Properties predicted by machine learning for known or invented materials (not calculations)

Compound, Symmetry, Theory, Result
Ba2MgRuO6, "I4/mmm, No. 139", ML-r2SCAN+U, density 6.22 g/cm³
RbK3S2, "P-4m2, No. 115", ML-r2SCAN+rVV10, electron mass (along c) 0.38 m_e
Cu4HfO4, "Immm, No. 71", ML-r2SCAN meta-GGA, electron density of states mass 1.17 m_e
La8CuIn2, C2/m, ML-r2SCAN meta-GGA, highest plasma frequency 2.27 eV